Estimates, from a fitted model

Columns: ML-estimated band-gap energy [electronvolts]; ML-estimated high-frequency dielectric constant; ML-estimated static dielectric constant ε_s
Sr2.85Ca0.15Fe2O5Cl2: 2.2 4.2 14.8
AgLuTe2: 1.2 9 16.8
CaCd5As4: 0.44 15 24.9
Al0.35In0.65P: 2.2 8 11.3
CsLuNb3Se6Te4: 0.44 9 17.3
HoNi0.92Sb0.98As0.02 (F-43m): 0.15 16 19.7
Cd7Cs4I18: 3.2 3.8 8.2
Al0.93Ga0.07As0.559Sb0.441: 1.6 9 11.4
Na6P3IO10: 5.6 2.4 6.2
H1.2F0.8: 11.8 1.7 4.13
Gd1.6Ti2Bi0.4Se2O5: 1.1 6.9 39.0
CaCl3Rb: 7.9 2.5 7.1
Ag6N9O27Pr: 3.3 2.9 7.1
Co3Sn0.77In1.23S2: 0.33 27 48.8
Fe2.87O4Zn0.13: 1.8 6.0 19.7
O14P5Rb3: 7.2 2.3 5.4
Cu1.8Ag0.2ZnSnS4: 1.5 7.3 10.6
VAlW0.1Te1.9O8: 2.8 4.5 20.6
Cu0.386Ag1.544Zn0.98Si1.03Se4: 2.3 6.6 9.3
Cd2Ce2Eu2S13Si3: 2.3 5.3 12.1
Li0.8Ag0.2Zn2O4: 2.0 4.2 10.2
CaHg5Se6: 0.74 11 22.6
In1.6Cu0.55Se2.45: 1.0 7.6 11.7
AsRbS2: 2.4 4.4 10.0
Cu1.79Ni0.21O: 2.4 6.8 7.8
Ge2Rb2S6Zn: 3.1 4.2 7.8
Cd2Ga0.6In0.4AgS4 (Pmn2_1): 2.1 5.3 8.9
K3AgSn2.76In0.24Se8: 1.8 5.9 11.7
CsHfSe3: 1.3 6.0 21.2
Pb0.1Sn0.9O2: 3.4 4.2 13.4
Cs2Cd0.16Hg5.84S7: 1.6 6.0 16.1
Bi2Se2.77S0.23: 0.49 20 91